Machine-learning estimates, not calculations

- monoclinic hafnium(IV) oxide [P21/c], (Cu_{i} + N_{i}) complex: ML-HSE06 binding energy E_b (> 0 is attractive) for Cu_{i} (q = +1) + N_{i} (q = 0) → (Cu_{i}-N_{i}) (q = +1) 0.82 eV
- theta-aluminum(III) oxide [C2/m], (Be_{Al} + K_{i}) complex: ML-predicted HSE06 binding energy E_b (> 0 is attractive) for Fermi level at the valence band maximum 0.12 eV
- 4H-SiC [P63mc], Bi on Si's site next to F on C's site: surrogate HSE06 (remark: shallow levels aren't counted) charge-state transition level (0/2+) referenced to the VBM 1.84 eV